Properties predicted by machine learning for possibly hypothetical materials (not simulated directly):

Crystal & Symmetry & Theory & n \\
\hline
CaAl2Ti2O8 & P-3 & ML-HSE06 & 1.69 \\
W$_{2}$Sn$_{3}$MgSr$_{2}$N$_{8}$ & Pmn2$_{1}$ & ML-HSE06 & 2.50 \\
PdTl$_{3}$Yb$_{3}$Se$_{8}$Cl$_{11}$ & Cc & ML-r²SCAN and r²SCAN+rVV10 & 2.53 \\
Hg$_{2}$Cd$_{16}$Ba$_{7}$TeS$_{24}$ & Cc & ML-HSE06 & 2.29 \\